Machine-learning estimates, not calculations

- 3C-SiC (F-43m), single Cl atom replacing C and the Ni_i defect side by side: estimated HSE06 (remark: shallow levels aren't counted) +2/+1 charge-state transition energy above the VBM 1.57 eV
- beta-Ga2O3 (C2/m), nearest-neighbour pair of a single Fe atom replacing Ga and one Fe atom in place of a host Ga atom: surrogate HSE06 (remark: shallow levels aren't counted) transition level above valence band (0/-1) 3.83 eV
- α-quartz SiO2, P_Si-Te_O pair: surrogate HSE06 (remark: shallow levels aren't counted) location of ε(+2/+1) above the valence band edge 0.46 eV
- HfSiO4 (I41/amd), nearest-neighbor pair of the Hf vacancy and Mg in place of one Hf atom: surrogate HSE06 (remark: shallow levels aren't counted) 0/-1 ionization level above the VBM 1.41 eV
- α-Al2O3, Mn-on-Al substitution immediately neighbouring the Li-on-Al substitution: estimated HSE06 (remark: shallow levels aren't counted) transition level above valence band (+3/+2) 0.03 eV
- wurtzite AlN (P63mc), Cd_Al-Cd_Al complex: ML-HSE06 (remark: shallow levels aren't counted) thermodynamic charge transition level (+1/0) from the valence band 0.21 eV
- wurtzite GaN, Re on the Ga sublattice immediately neighbouring Ge at a site normally held by Ga: surrogate HSE06 (remark: shallow levels aren't counted) location of ε(+1/0) above the valence band edge 2.58 eV
- hexagonal La2O3 (P-3m1), As_La-Cr_i complex: ML-estimated HSE06 (remark: shallow levels aren't counted) location of ε(+5/+4) above the valence band edge 1.55 eV